Estimates for ideal, clean interfaces

formula	functional	remark	interfacial work of separation [J/m²]
cubic Cu₃TaSe₄(100)/triclinic HfZrO₄(001) [baddeleyite (001)] stack	surrogate r²SCAN+rVV10	-	0.6
C-terminated antiperovskite-structured Ti₃AlC(001) with an AgMg(110) overlayer	surrogate r²SCAN+rVV10	this method has passed no lab check, and failed one on pairs that react	2
N-terminated ε-Fe2N-structured Ta₂N(112̄1) with a Nb(110) overlayer	surrogate r²SCAN+rVV10	this method has passed no lab check, and failed one on pairs that react	3.8
orthorhombic Zr₃AlN(010)/B2 PrHg(110) stack	surrogate r²SCAN+rVV10	-	2.5